Estimated by a model fitted to DFT

the Ta-terminated Ta2N(10−11)/Hf(0001) interface was studied in estimated r2SCAN+rVV10 (remark: this method has passed no lab check, and failed one on pairs that react), where its interfacial work of separation equals 4.47 J/m^2.
monoclinic HfZrO4(10-2) [ferroelectric hafnia (210)] with a DyH2(110) overlayer was studied in estimated r2SCAN+rVV10 (remark: this method failed a lab check: work of separation), where its interfacial work of separation equals 1.71 J/m^2.
Ag2O(110) with a WC(10-10) overlayer was studied in estimated r2SCAN+rVV10 (remark: this method failed a lab check: work of separation), where its interfacial work of separation equals 1.48 J/m^2.
BaSiO3(001) with an YScO3(001) overlayer was studied in estimated r2SCAN+rVV10, where its interfacial work of separation equals 1.15 J/m^2.
Within estimated r2SCAN+rVV10, Pm-3m KZnF3(100) on F-43m InAs(100) is found to have an interfacial work of separation of 0.73 J/m^2.
Within estimated r2SCAN+rVV10, tetragonal PbTiO3(100) with a LaAsTe(100) overlayer is found to have an interfacial work of separation of 1.38 J/m^2.
PbS(110) with a LaSe(100) overlayer was studied in estimated r2SCAN+rVV10 (remark: this method failed a lab check: work of separation), where its interfacial work of separation equals 1 J/m^2.
the BaF2(111)/Sc(0001) interface was studied in estimated r2SCAN+rVV10 (remark: this method failed a lab check: a work of adhesion's change between two substrates), where its interfacial work of separation equals 0.93 J/m^2.
Within estimated r2SCAN+rVV10, NdSb(100) with a MoSi2(001) overlayer is found to have an interfacial work of separation of 1.81 J/m^2.
Within estimated r2SCAN+rVV10, V3B2(201) with a TiAl(110) overlayer is found to have an interfacial work of separation of 4.05 J/m^2.
RbHoSe2(10-14) with a TiSi2(010) [Fddd] overlayer was studied in estimated r2SCAN+rVV10 (remark: this method failed a lab check: work of separation), where its interfacial work of separation equals 0.74 J/m^2.
Within estimated r2SCAN+rVV10, Ga2Te5(100) with a PdSi(011) overlayer (remark: this method failed a lab check: work of separation) is found to have an interfacial work of separation of 0.85 J/m^2.
Within estimated r2SCAN+rVV10, hexagonal Si3N4(11-20) with a MgF2(110) overlayer is found to have an interfacial work of separation of 1.64 J/m^2.
MgSb2O6(100) with a Re(10-10) overlayer was studied in estimated r2SCAN+rVV10 (remark: this method failed a lab check: work of separation), where its interfacial work of separation equals 3.08 J/m^2.
AgCuS(010) with an YZn(100) overlayer was studied in estimated r2SCAN+rVV10 (remark: this method failed a lab check: work of separation), where its interfacial work of separation equals 3.1 J/m^2.
Pmmn TaNi3(010) on R-3m Pt2Te3(0001) was studied in estimated r2SCAN+rVV10, where its interfacial work of separation equals 2.24 J/m^2.
Pm-3m KMgF3(110) on I-42d ZnGeP2(101) was studied in estimated r2SCAN+rVV10, where its interfacial work of separation equals 0.54 J/m^2.
CrSBr(001) with a BaSnO3(100) overlayer was studied in estimated r2SCAN+rVV10, where its interfacial work of separation equals 0.34 J/m^2.
NiGe(011) with a Pt(111) overlayer was studied in estimated r2SCAN+rVV10, where its interfacial work of separation equals 3.48 J/m^2.
BaNiO3(11-20) with a ZnO2H2(001) overlayer was studied in estimated r2SCAN+rVV10, where its interfacial work of separation equals 1.1 J/m^2.
Within estimated r2SCAN+rVV10, Pm-3m Ni3Si(111) on Pm-3m TmAu(111) is found to have an interfacial work of separation of 3.18 J/m^2.
AlO2H(100) with a cubic GeTe(111) overlayer was studied in estimated r2SCAN+rVV10, where its interfacial work of separation equals 0.31 J/m^2.
Within estimated r2SCAN+rVV10, Cr2AlC(10-10) with a V2AlC(10-10) overlayer is found to have an interfacial work of separation of 5.12 J/m^2.
Within estimated r2SCAN+rVV10, KPrO2(10-14) with a GdAlO3(100) overlayer is found to have an interfacial work of separation of 0.99 J/m^2.